crystal & symmetry & case & theory & remark & result \\
\hline
orthorhombic Pd3Te2 (010)/monoclinic TaON (11-1) stack & - & - & ML-r2SCAN+rVV10 with HSE06 band edges & this method failed a lab check & electron Schottky barrier 0.70 eV \\
Ga3Ge2In10S20Sb5 & Pm & - & ML-r2SCAN+rVV10 & - & hole eff. mass 1.10 m₀ \\
In0.0625Ga0.9375As0.8125Sb0.1875/In0.75Ga0.25As interface on a (110) Ge substrate & - & - & ML-HSE06+SOC & this method failed a lab check & conduction-band offset (In0.75Ga0.25As minus In0.0625Ga0.9375As0.8125Sb0.1875) -0.45 eV \\
BaCa3O4 & Cmmm & O monovacancy & ML-HSE06 & further charges may be stable & (+/0) level relative to the valence band maximum 3.85 eV \\
CrCo6Ga5 & Cmmm & (111) surface & ML-r²SCAN & - & vacuum work function 4.49 eV \\
TiN (001) on V-terminated VB2 (0001) & - & - & ML-r2SCAN+rVV10 & this method failed a lab check & ideal work of separation (W_sep) 3.24 J/m² \\
Gd2Ag3 & Cmcm & (130) surface & ML-r²SCAN & - & H adsorption energy (r2SCAN) -0.70 eV \\
EuF5O3SSr2 & P21/c & - & ML-r2SCAN+U & - & hole eff. mass 22.0 m₀ \\
AlGe3Ru4Y2 & P4/mbm & - & ML-OFR2 & - & estimated VBM–CBM gap 0.00 eV \\
Nb3O26SbTi8 & P1 & - & ML-r²SCAN & - & r2SCAN-calculated ε_inf 5.89 \\
cubic Co2MnSi (211) on a tetragonal CaHCl (001) substrate, lattice match 2 & - & - & ML-r2SCAN+rVV10 & this method failed a lab check & separation work 0.50 J/m² \\
YZn contact to GaSb (001) & - & - & ML-r²SCAN & - & interfacial energy per unit area (γ_int) -0.86 J/m² \\
CrFeGeO4(101) surface & Pnma & from the bulk band edges & ML-r2SCAN+U & - & ionization energy 4.75 eV \\
amorphous Si38Nb29Se33 & - & - & ML-r²SCAN & a learned potential made the glass & static dielectric constant ε_0 15.0 \\
Ba5Bi3Cl & Pnma & - & ML-r2SCAN+rVV10 & - & bulk modulus B_0 25.4 GPa \\
CoTe3 & Im-3 & - & ML-r²SCAN & - & bulk modulus B_0 57 GPa \\